Rough figures, taken from calculations and perturbed at random

- wurtzite GaN [P63mc], Sc on the Ga site paired with a N interstitial: approximate HSE06 binding energy (positive if they attract) (Fermi level at the conduction band's bottom) 0.64 eV
- fluorite CaF2, vacancy-assisted Cd on Ca sites (with V_Ca), q = -2: approximate r2SCAN migration barrier (in all three dimensions) 1.92 eV
- cassiterite (SnO2), In occupying one Sn site as a nearest neighbour of a vacant O site: approximate HSE06 binding energy (positive if they attract) (In_Sn(-1) + v_O(+2) → In_Sn–v_O(+1)) 1.52 eV
- monoclinic HfO2, H at an interstitial site as a nearest neighbour of Ca substituting for Hf: approximate HSE06 transition level above valence band (-1/-3) 4.8 eV
- rutile GeO2, +3 state of interstitially diffusing Sb: approximate r2SCAN migration energy (in all three dimensions) 2.88 eV
- monoclinic ZrO2, first-neighbour pair formed by the Y-on-Zr substitution and the Mg-on-Zr substitution: approximate HSE06 binding energy (positive if they attract) (Mg_Zr(-2) + Y_Zr(-1) → Mg_Zr–Y_Zr(-3)) -0.27 eV
- 4H-SiC [P63mc], N on C's site next to N on C's site: approximate HSE06 (remark: N_C–N_C(+1) may not be converged) fixed-charge binding energy for N_C(+1) + N_C(+1) + e⁻ → N_C–N_C(+1) 0.41 eV
- diamond cubic Si [Fd-3m], Zn occupying one Si site and Sb substituting for Si on neighbouring sites: approximate HSE06 defect-pair binding energy for Sb_Si(+1) + Zn_Si(-2) → Sb_Si–Zn_Si(-1) 0.81 eV
- hexagonal La2O3, interstitial vanadium diffusion, charge state +5: approximate DFT-r2SCAN (remark: The lowest form's or the saddle's largest moves, in the smaller cell and then in HSE06, add up to over 0.8 Å, so HSE06's value is less sure) energy barrier for migration within the (0 0 1) plane 1.17 eV
- Ga2O3, +1 state of the interstitial Ni atom, β-phase, unpaired electrons: 1: approximate r2SCAN long-range migration barrier (along [0 1 0]) 0.1 eV
- 2H-MoS2, tantalum at a molybdenum site paired with a vacancy on the sulfur site: approximate HSE06 ε(-1/-2) − E_V 1.11 eV
- β-Si3N4, B on Si's site next to interstitial O: approximate HSE06 (remark: B_Si–O_i(0) can rearrange into a lower defect; B_Si–O_i can rearrange into a lower defect) thermodynamic 0/-1 level above the valence band 1.46 eV
- wurtzite AlN, C-on-N substitution with the Ca_Al substitutional defect as its nearest neighbour: approximate HSE06 binding energy (attraction positive) for C_N(0) + Ca_Al(0) → C_N–Ca_Al(0) 1.34 eV
- Hf0.5Zr0.5O2 in hafnia's polar orthorhombic form, with Hf and Zr in alternate (001) planes, Sr at a Hf site next to Ti substituting for Hf: approximate HSE06 (remark: the host may rearrange around Sr_Hf–Ti_Hf(0)) binding energy for all-neutral constituents 0.69 eV
- wurtzite ZnO [P63mc, #186], vanadium interstitial migration, q=+3, unpaired electrons: 2: approximate DFT-r2SCAN (remark: In r2SCAN a form with the displaced host atom further from the guest, or the host further rearranged, lies up to 0.3 eV below the lowest compact form) three-dimensional migration energy 1.7 eV
- quartz (SiO2) [P3221], 1NN complex of the Ge-on-Si substitution with an interstitial K atom: approximate HSE06 (remark: the host may rearrange around Ge_Si–K_i(-1)) +1/-1 level, VBM-referenced 5.38 eV
- h-BN [P63/mmc], B on the N sublattice adjacent to Si occupying one B site: approximate HSE06 binding energy of the complex formed via B_N(-1) + Si_B(0) → B_N–Si_B(-1) 2.62 eV
- Y3Al5O12 [Ia-3d], interstitial La diffusion, garnet, charge +3: approximate r2SCAN (remark: r2SCAN's barrier changed by -0.34 eV from the smaller supercell to the larger, so it may not be converged in the cell's size; In r2SCAN a form with the displaced host atom further from the guest, or the host further rearranged, lies up to 0.4 eV below the lowest compact form) hopping barrier for long-range diffusion (in all three dimensions) 1.82 eV
- zinc-blende InP, Be_In–V_In pair in the -4 charge state: approximate r2SCAN (remark: The guest and the vacancy have formal charges of one sign, so they may repel, and be kept together only by the definition) kinetic barrier to long-range diffusion (in all three dimensions) 2.28 eV